Machine-learning estimates for real and hypothetical materials (not calculations).

Formula & Space group & System & Functional & Surface energy γ [J/m2] \\
\hline
trigonal La₃ZnAl₂ & P3̄m1, No. 164 & (0001) surface & ML-r2SCAN & 1.02 \\
orthorhombic MgGaAlSiAs₄ & P222, No. 16 & (101) surface & ML-r2SCAN & 0.80 \\